Machine-learning estimates, not calculations

{"formula": "zinc-blende GaP", "case": "Be on Ga's site next to Mg on Ga's site", "xc": "surrogate HSE06", "binding energy for all-neutral constituents [eV]": -0.32}
{"formula": "4H-SiC", "case": "complex of Ag at a Si site and B on the C site", "xc": "ML-estimated HSE06", "energy released by the reaction Ag_Si(-1) + B_C(-1) → Ag_Si–B_C(-2) [eV]": 0.54}
{"formula": "diamond cubic Si", "sg": "Fd-3m", "case": "single N atom replacing Si as a nearest neighbour of one Fe atom in an interstitial position", "xc": "ML-estimated HSE06", "binding energy (positive if they attract) (between neutral defects) [eV]": 1.31}
{"formula": "bulk 2H-MoS2", "case": "scandium replacing a molybdenum atom beside substitutional chlorine on the sulfur sublattice", "xc": "ML-estimated HSE06", "binding energy for all-neutral constituents [eV]": 1.91}
{"formula": "bixbyite Sc2O3", "case": "H_i defect with a single Zr atom replacing Sc as its nearest neighbour", "xc": "surrogate HSE06", "binding energy (positive if they attract) (between neutral defects) [eV]": 3.61}
{"formula": "α-Al2O3", "case": "Fe on Al's site next to a vacancy of O", "xc": "surrogate HSE06", "energy gain upon Fe_Al(-2) + v_O(0) → Fe_Al–v_O(-2) [eV]": 1.64}
{"formula": "wurtzite AlN", "case": "Ga occupying one Al site with a single W atom replacing Al as its nearest neighbour", "xc": "ML-estimated HSE06", "fixed-charge binding energy (q = -2) [eV]": 0.02}
{"formula": "hafnon, HfSiO4", "case": "nearest-neighbor pair of Na at a Hf site and a N_O substitution", "xc": "estimated HSE06", "binding energy (attraction positive) for N_O(0) + Na_Hf(-1) → N_O–Na_Hf(-1) [eV]": 2.2}
{"formula": "monoclinic HfO2", "case": "complex of lutetium in place of one hafnium atom and a Na_i interstitial", "xc": "estimated HSE06", "binding energy (positive if they attract) (Lu_Hf(0) + Na_i(+1) → Lu_Hf–Na_i(+1)) [eV]": 0.13}
{"formula": "wurtzite ZnO", "sg": "P63mc", "case": "Mg_Zn substitutional defect adjacent to one F atom in an interstitial position", "xc": "estimated HSE06", "binding energy (positive if they attract) (Mg_Zn(0) + F_i(0) → Mg_Zn–F_i(0)) [eV]": 0.31}
{"formula": "β-Si3N4", "case": "yttrium atom occupying a silicon site beside yttrium in place of one silicon atom", "xc": "estimated HSE06", "binding energy at E_F = the valence band's top [eV]": 0.5}
{"formula": "Si2N2O", "sg": "Cmc21", "case": "F on O's site next to Ga on Si's site", "xc": "ML-estimated HSE06", "binding energy (positive if they attract) (Fermi level at the valence band's top) [eV]": 0.8}